Surrogate-model predictions for materials that may not exist (not first-principles results)

[ML-r²SCAN+rVV10] Pb5S2Br6 homobilayer (remark: this method failed a lab check): work of separation = 0.26 J/m²
[ML-r²SCAN+rVV10] 1T-Te2CSi2 bilayer (remark: this method failed a lab check): work of separation = 0.31 J/m²
[ML-r²SCAN+rVV10] VPS4 homobilayer (remark: this method failed a lab check): work of separation = 0.25 J/m²
[ML-r²SCAN+rVV10] Ni(SH)2 homobilayer (remark: this method failed a lab check): work of separation = 0.44 J/m²